A fitted model's guesses for possibly hypothetical materials:

Ce$_6$B$_2$MoBr$_5$N$_3$Cl$_2$ (Pm); ML-DFT-r2SCAN; formation energy: -1.8 eV/atom
amorphous Hf$_{0.95}$Lu$_{0.05}$O$_{0.79}$N$_{0.79}$; ML-DFT-r2SCAN (remark: a learned potential made the glass); static dielectric constant: 25